# Estimates from a network trained on simulations (not first-principles results)

| crystal | space group | theory | R(450 nm) [%] |
|---|---|---|---|
| CuU2B2 | Cmmm | ML-r²SCAN | 51.0 |